Estimated by a model fitted to DFT

ML-estimated r2SCAN+rVV10 run on niobium monoboride (111) [Cmcm]/tin tungstate (010) [Pnna] interface (remark: this method failed a lab check: work of separation) finished: work per unit area to separate the interface into two free surfaces = 1.19 J/m²
ML-estimated r2SCAN+rVV10 run on tantalum digermanide (0001) [P6222]/KInTe2 (110) [I4/mcm] interface (remark: this method failed a lab check: work of separation) finished: work per unit area to separate the interface into two free surfaces = 1.12 J/m²
ML-estimated r2SCAN+rVV10 run on ruthenium diboride (001) [Pmmn]/diyttrium carbide (0001) [R-3m] interface finished: work per unit area to separate the interface into two free surfaces = 3.13 J/m²
ML-estimated r2SCAN+rVV10 run on film of magnesium (0001) on tungsten disilicide (001) (remark: this method has passed no lab check, and failed one on pairs that react) finished: reversible work per unit area to separate the interface into two free surfaces = 2.12 J/m²
ML-estimated r2SCAN+rVV10 run on titanium digermanide (010) [Fddd]/SrAgP (0001) [P63/mmc] interface (remark: this method failed a lab check: work of separation) finished: work per unit area to separate the interface into two free surfaces = 1.75 J/m²
ML-estimated r2SCAN+rVV10 run on Pbcn V2C(111) on P2/c InTaO4(11-1) (remark: this method failed a lab check: work of separation) finished: work per unit area to separate the interface into two free surfaces = 3.05 J/m²
ML-estimated r2SCAN+rVV10 run on molybdenum ditelluride (001) [P21/m]/magnesium titanate (01-12) [R-3] interface (remark: this method failed a lab check: work of separation) finished: work per unit area to separate the interface into two free surfaces = 0.34 J/m²
ML-estimated r2SCAN+rVV10 run on tungsten disilicide (110) [I4/mmm]/TiTc (111) [Pm-3m] interface finished: work per unit area to separate the interface into two free surfaces = 5.82 J/m²
ML-estimated r2SCAN+rVV10 run on F-43m NiMnSb(111) on Fm-3m Pd(100) finished: work per unit area to separate the interface into two free surfaces = 4.2 J/m²
ML-estimated r2SCAN+rVV10 run on carbon (110) [Fd-3m]/lanthanum oxybromide (001) [P4/nmm] interface finished: work per unit area to separate the interface into two free surfaces = 0.25 J/m²
ML-estimated r2SCAN+rVV10 run on film of platinum (111) on yttrium orthosilicate (001) (remark: this method failed a lab check: a work of adhesion's change between two substrates) finished: reversible work per unit area to separate the interface into two free surfaces = 1.19 J/m²
ML-estimated r2SCAN+rVV10 run on PZT 50/50 (100) [I4mm] [perovskite (110)]/zinc aluminate (110) [Fd-3m] interface finished: work per unit area to separate the interface into two free surfaces = 2.89 J/m²
ML-estimated r2SCAN+rVV10 run on cesium (100) [Im-3m]/NbRuSb (100) [F-43m] interface (remark: this method failed a lab check: work of separation) finished: work per unit area to separate the interface into two free surfaces = 1.11 J/m²
ML-estimated r2SCAN+rVV10 run on Ta2Ni (110) [I4/mcm]/aluminum arsenate (0001) [P3121] interface (remark: this method failed a lab check: work of separation) finished: work per unit area to separate the interface into two free surfaces = 3.76 J/m²
ML-estimated r2SCAN+rVV10 run on SrSn (010) [Cmcm]/tantalum oxynitride (11-1) [P21/c] interface (remark: this method failed a lab check: work of separation) finished: work per unit area to separate the interface into two free surfaces = 0.98 J/m²
ML-estimated r2SCAN+rVV10 run on LaMg (100) [Pm-3m]/Sr3SnO (100) [Pm-3m] interface finished: work per unit area to separate the interface into two free surfaces = 1.34 J/m²